Read every value below as a machine-learned estimate of what the stated method would give, not as a calculation or measurement. Some random noise has been added.

Here the relaxed interfacial work of separation for the Ir(111)-on-Ru-terminated caesium chloride-type RuSi(111) interface carrying S impurities at 4.6e14 cm⁻² (remark: not checked against measurements) is given by estimated r²SCAN as about 1.5 J m-2.
The impurity-modified work of separation that estimated r²SCAN assigns to an overlayer of Nb(110) on ZrO2(210) (polar orthorhombic hafnia type) with an amount of F equivalent to 0.40 ML at the buried interface (remark: not checked against measurements) is 1.1 J m-2.
Turning to In2O3(11-20) (corundum type) coated with Pt(111), with 1/4 ML of H at the boundary (remark: this method failed a lab check: a work of adhesion's change between two substrates), the estimated r²SCAN+rVV10 relaxed adhesion energy (work per area to split the interface, minimized over which surface keeps the impurity) amounts to 1.4 J m-2.
Here the relaxed adhesion energy (work per area to split the interface, minimized over which surface keeps the impurity) for an overlayer of RuAl(110) on CrB-type NbB(111) with H at an areal density of 6.5 nm^-2 at the buried interface (remark: this method has passed no lab check, and failed one on pairs that react) is given by estimated r²SCAN+rVV10 as about 3.35 J m-2.
Q: What is the estimated r²SCAN+rVV10 relaxed work of separation for the Au(001)-on-ζ-Fe2N-type W2C(101) interface carrying C impurities at 7.1e14 cm⁻² (remark: this method has passed no lab check, and failed one on pairs that react)? A: 1.5 J m-2.
For a system consisting of rock salt-type TiN(110) covered first with O at an areal density of 12.5 nm^-2 and then with In(101) (remark: this method has passed no lab check, and failed one on pairs that react), the estimated r²SCAN+rVV10 relaxed separation work is 1.3 J m-2.
Method: estimated r²SCAN; property: relaxed separation work; structure: the Au(111)/V-terminated cubic perovskite-type SrVO3(001) interface with 4.6e14 atoms/cm² of O (remark: not checked against measurements); value: 0.1 J m-2.
Turning to the Ni(111)/ZrO2(001) (baddeleyite type) interface with O at 9.9 atoms per nm² (remark: not checked against measurements), the estimated r²SCAN relaxed work of separation (cost per unit area of detaching the film, with the impurity on the more favourable face) amounts to 0.7 J m-2.
The estimated r²SCAN+rVV10 value of the work of separation (relaxed separated slabs minus the joined interface, per unit area, with the impurity on its preferred side) for a film of RuAl(110) on WC-terminated ζ-Fe2N-type W2C(110) with 7.5 atoms of Si per square nanometre at the interface (remark: this method has passed no lab check, and failed one on pairs that react) is about 3.7 J m-2.
Q: What is the estimated r²SCAN+rVV10 relaxed work of adhesion for the Tl(0001)/B-terminated aluminium diboride-type TaB2(0001) interface after the addition of 5.4 atoms of N per square nanometre (remark: this method has passed no lab check, and failed one on pairs that react)? A: 1.17 J m-2.
Estimated r²SCAN+rVV10 relaxed work of separation (cost per unit area of detaching the film, with the impurity on the more favourable face) for an interface holding 8.9e14 atoms/cm² of O between Au(001) and zircon-type HfSiO4(100) (remark: this method failed a lab check: a work of adhesion's change between two substrates): 0.7 J m-2.
